Values estimated by a neural network for materials that may not exist:

Compound; Space group; Theory; Result
Ge2O3(SO4); Pmn21; ML-HSE06; ε_∞ 2.45
ordered ZnTe0.875S0.125; F-43m; ML-r2SCAN; high-frequency dielectric constant ε_∞ (r2SCAN) 7.56
LiTiO(AsO4); Pnma; ML-HSE06; ε_∞ 3.44
C24H26N8; P-1; ML-r2SCAN; ε_∞ 2.97
Bi2BeTiO6; R3; ML-r2SCAN; high-frequency dielectric constant ε_∞ (r2SCAN) 5.93
HgIn2P3H3Te; Cmc21; ML-HSEsol; ε_∞ 7.56
Be4SO7; F-43m; ML-r2SCAN; ε_∞ 2.87
Bi2RuSe4; R-3m; ML-r2SCAN; ε_∞ 19.8